Estimated by a model fitted to DFT

monoclinic HfO2 (P21/c), complex of Be replacing a Hf atom and Nb in place of one Hf atom
functional: surrogate HSE06
remark: shallow levels aren't counted
transition level above valence band (-2/-3): 4.96 eV